Surrogate-model predictions

Formula; Theory; Remark; Work of separation [J/m²]
V2C(010) grown on PdCoO2(01-12); ML-r2SCAN+rVV10; -; 3.49
I4/mcm Ir3Si(001) on R-3 ZnSnF6(01-12); ML-r2SCAN+rVV10; this method failed a lab check: work of separation; 0.63
ZnTe(100) grown on ScPdSb(110); ML-r2SCAN+rVV10; -; 0.93
Cmc21 Ge2ON2(100) on Fm-3m NaCl(110); ML-r2SCAN+rVV10; -; 1.26
Ta6S(001) grown on Ni2Ge(100); ML-r2SCAN+rVV10; -; 4.5
Al3Sc(111) on Mg-ended KMgF3(001) (cubic perovskite structure); ML-r2SCAN+rVV10; this method failed a lab check: a work of adhesion's change between two substrates; 0.57
Fm-3m Rh(100) on I4/mcm CuAl2(110); ML-r2SCAN+rVV10; -; 5.19
Sr(10-11) grown on TiTe2(0001); ML-r2SCAN+rVV10; -; 1.48